Ta4Cr2Fe12O25 (Pmna, no. 53) / ML-r²SCAN+U / elastic tensor component C33 261 GPa
Sn3Ni7Al2 (R-3m, no. 166) / ML-r2SCAN / elastic tensor component C33 267 GPa
MnIn3FeNiO9 (R3) / ML-r²SCAN+U / elastic tensor component C33 270 GPa
Ga7LuO12 (P-1, no. 2) / ML-r2SCAN / elastic tensor component C33 275 GPa
HfScZnGe4Mo6Au (Cm, no. 8) / ML-r2SCAN / elastic tensor component C33 300 GPa
Ra2Te3O8 (C2/c, no. 15) / ML-r²SCAN+rVV10 / elastic tensor component C33 50 GPa
V5La4Ni (P4/mmm) / ML-r2SCAN / elastic tensor component C33 88 GPa
Ba9Nb10Ag2As6O51 (P-1, no. 2) / ML-r2SCAN / elastic tensor component C33 120 GPa
Sr3Mg7Au4 (C2/m, no. 12) / ML-r2SCAN / elastic tensor component C33 67 GPa
RbBa2RaNbO6 (C2/c, no. 15) / ML-r2SCAN / elastic tensor component C33 125 GPa
HfV2CrInSe8 (P21, no. 4) / ML-r2SCAN / elastic tensor component C33 82 GPa
Mg2Rh3Be (Cmmm, no. 65) / ML-r2SCAN / elastic tensor component C33 239 GPa